Read every value below as a machine-learned estimate of what the stated method would give, not as a calculation or measurement. Some random noise has been added.

Q: What is the estimated HSE06 pair binding energy (energy cost of separating the pair) for neutral pair from neutral constituents for an arsenic atom occupying a sulfur lattice site complexed with a bismuth atom occupying a sulfur lattice site (As_{S}–Bi_{S}) in zinc-blende ZnS? A: 1.4 eV.
With exchange and correlation described by estimated HSE06, the pair binding energy for neutral defects (positive means attraction) for Be on Y's site next to Zr on Y's site in cubic Y2O3 (Ia-3) is about 4.7 eV.
Estimated binding energy (neutral defects, positive means attraction) for interstitial Ru next to interstitial Zr in zinc-blende ZnSe (F-43m) (estimated HSE06): about 2.07 eV.
For the (Ni_i–Co_i) defect complex in rutile germanium dioxide (P42/mnm), we find the estimated HSE06 pair binding energy (neutral defects, energy cost of separating the pair) to be about 0.4 eV.
